| Crystal | Method | Remark | Electron barrier [eV] |
|---|---|---|---|
| V2B3 on top of BP(110) | ML-r2SCAN with HSE06 band edges | this method failed a lab check | 1.34 |